{"compound": "monoclinic Sc4COSe2", "space_group": "P2/m", "method": "ML-r2SCAN meta-GGA", "λ at the reflectance dip [nm]": 552}
{"compound": "triclinic Tl4PbSe4", "space_group": "P-1", "method": "ML-r2SCAN meta-GGA", "universal elastic anisotropy index": 1.71}
{"compound": "La3NbO7", "space_group": "Cmcm", "system": "(110) surface, from the bulk band edges", "method": "ML-HSE06 hybrid DFT", "CBM depth below vacuum [eV]": 2.07}
{"compound": "tetragonal Ba2SeTe", "space_group": "I41/amd", "method": "ML-r²SCAN+rVV10 shifted to the HSE06 gap", "direct optical absorption onset E_onset at 10 μm⁻¹ [eV]": 3.06}